Surrogate-model predictions for materials that may not exist (not calculations).

## La2Fe6Pd24W2Au [R3m]
ML-r2SCAN results
plasma frequency: 2.38 eV